These calculated values have been blurred a little, so none is exact.

Note on the Si$_{0.75}$Ge$_{0.25}$/Si(110) heterojunction with In on an interfacial Ge or Si site (1.19×10¹⁴ atoms/cm²) (remark: the alloy is an ordered stand-in): energy at the Si site in the second atomic layer of Si$_{0.75}$Ge$_{0.25}$ relative to the main interface site with approximate HSE06 is 0.0 eV.
If you need the energy for As-site substitution in the AlAs interior with respect to the main interfacial site for C in place of As at the interface of AlAs on GaAs(001) (1.56×10¹⁴ per cm²), approximate HSE06 gives about 0.14 eV.
With approximate r²SCAN, the relative energy ΔE (substituting for In in InP atomic layer 7, main interface site = 0) for Fe in place of Ga or In at the interface of In0.5Ga0.5As on InP(001) (1.43×10¹⁴ per cm²) is about 0.07 eV.
For the energy for Ge-site substitution in the Si$_{0.5}$Ge$_{0.5}$ interior with respect to the main interfacial site for the Si$_{0.5}$Ge$_{0.5}$/Si(001) heterojunction with Pb on an interfacial Ge or Si site (1.69×10¹⁴ atoms/cm²) (remark: the alloy is an ordered stand-in), the approximate r²SCAN value is about -0.04 eV.
According to approximate r²SCAN, the energy on the Al site in the first atomic layer of In$_{0.5}$Al$_{0.5}$As relative to the main interface site for Cd_Al, Cd_Ga or Cd_In at the In$_{0.5}$Al$_{0.5}$As/In$_{0.5}$Ga$_{0.5}$As(001) interface (1.44×10¹⁴ atoms/cm²) equals about 0.11 eV.
The energy on the Ga site in the first atomic layer of GaAs relative to the main interface site that approximate HSE06 assigns to Zn in place of Al or Ga at the interface of Al0.25Ga0.75As on GaAs(001) (1.56×10¹⁴ per cm²) is about -0.01 eV.
Approximate r²SCAN | the Si$_{0.75}$Ge$_{0.25}$/Si(110) heterojunction with As on an interfacial Ge or Si site (1.19×10¹⁴ atoms/cm²) (remark: the alloy is an ordered stand-in) | energy for Si-site substitution in the Si$_{0.75}$Ge$_{0.25}$ interior with respect to the main interfacial site | about 0.0 eV
